# Output of a DFT surrogate for known or invented materials (not calculations)

Crystal & Symmetry & Theory & Refractive index \\
\hline
SrGa2O4 & Fd-3m & ML-HSE06 & 1.86 \\